Machine-learning estimates, not calculations

Crystal & Method & Remark & Work of separation [J/m²] \\
\hline
monoclinic indium germanate (010)/tetragonal Sr₄As₂O(001) & ML-predicted r²SCAN+rVV10 & - & 2.02 \\
tetragonal zinc tin arsenide (100)/tetragonal cadmium germanium arsenide (100) & ML-predicted r²SCAN+rVV10 & - & 0.98 \\
I4/mmm SnF4(001) on P63mc ZnO(10-10) & ML-predicted r²SCAN+rVV10 & - & 0.34 \\
nickel(111)/lithium metasilicate (100) (lithium metasilicate structure) & ML-predicted r²SCAN+rVV10 & this method failed a lab check: a work of adhesion's change between two substrates & 0.63 \\
cubic YZn(100)/hexagonal Ti₂GaC(0001) & ML-predicted r²SCAN+rVV10 & - & 3.54 \\
cubic cesium bromide (100)/cubic cadmium sulfide (100) & ML-predicted r²SCAN+rVV10 & - & 1.09 \\
hexagonal yttrium disilicide (101̄1)/tetragonal TiGa₃(001) & ML-predicted r²SCAN+rVV10 & - & 2.42 \\
cubic TbHg(110)/hexagonal sodium antimonide (0001) & ML-predicted r²SCAN+rVV10 & this method failed a lab check: work of separation & 0.87 \\
trigonal dititanium oxide (011̄1)/orthorhombic silver sulfate (111) & ML-predicted r²SCAN+rVV10 & this method failed a lab check: work of separation & 2.18 \\
tetragonal ditungsten boride (101)/cubic aluminum(111) & ML-predicted r²SCAN+rVV10 & - & 3.93 \\
Fm-3m ZrO2(111) on Pnnm RuSb2(110) & ML-predicted r²SCAN+rVV10 & - & 0.54 \\
Cmcm Pd3Te2(110) on P63/mmc PtSn(10-11) & ML-predicted r²SCAN+rVV10 & - & 2.11 \\
I4/mmm Mn3Ga(001) on Fm-3m Al(110) & ML-predicted r²SCAN+rVV10 & - & 3.27 \\
cubic palladium(110)/cubic V₃Sn(100) & ML-predicted r²SCAN+rVV10 & - & 4.54 \\
F-43m AlSb(110) on Cc Cu2GeS3(010) & ML-predicted r²SCAN+rVV10 & - & 0.89 \\
tetragonal barium molybdate (101)/monoclinic zirconium trisulfide (001) & ML-predicted r²SCAN+rVV10 & - & 0.3 \\
cubic scandium arsenide (100)/cubic Co₂FeSi(110) & ML-predicted r²SCAN+rVV10 & - & 2.23 \\
Pm-3n Nb3Ge(111) on P42/nmc ZrO2(101) & ML-predicted r²SCAN+rVV10 & this method failed a lab check: work of separation & 1.97 \\
tetragonal TaNi₂(112)/cubic potassium iodide (100) & ML-predicted r²SCAN+rVV10 & this method failed a lab check: work of separation & 0.55 \\
trigonal hafnium ditelluride (0001)/hexagonal AuSn(0001) & ML-predicted r²SCAN+rVV10 & - & 0.74 \\
P213 RhSi(111) on P63/mmc Ti3Al(0001) & ML-predicted r²SCAN+rVV10 & - & 4.45 \\
hexagonal vanadium diboride (101̄2)/hexagonal titanium(0001) & ML-predicted r²SCAN+rVV10 & - & 5.48 \\
Pbcn W2C(010) on R-3c Al2O3(01-12) & ML-predicted r²SCAN+rVV10 & this method failed a lab check: work of separation & 2.86 \\
I4/mmm In(001) on R-3m TlBiS2(10-11) & ML-predicted r²SCAN+rVV10 & this method failed a lab check: work of separation & 0.62 \\
Fm-3m LaH2(111) on Pnma ZrPtGe(101) & ML-predicted r²SCAN+rVV10 & - & 2.16 \\
cubic zirconium nitride (100)/cubic YPt₂(110) & ML-predicted r²SCAN+rVV10 & - & 2.32 \\
tetragonal iron palladium (001)/tetragonal zirconia(001) & ML-predicted r²SCAN+rVV10 & this method failed a lab check: work of separation & 2.17 \\
orthorhombic copper monotelluride (001)/cubic titanium nitride (100) & ML-predicted r²SCAN+rVV10 & - & 0.74 \\
cubic neodymium monoselenide (100)/cubic strontium oxide (100) & ML-predicted r²SCAN+rVV10 & this method failed a lab check: work of separation & 0.62 \\
tetragonal diiron boride (001)/cubic niobium-tin(100) & ML-predicted r²SCAN+rVV10 & - & 4.48 \\
Pm-3n V3Sb(100) on I-42d SiO2(001) & ML-predicted r²SCAN+rVV10 & this method failed a lab check: work of separation & 3.46 \\
titanium dioxide (100) (P4₂/mnm)/orthorhombic neodymium orthoborate (011) & ML-predicted r²SCAN+rVV10 & - & 1.01 \\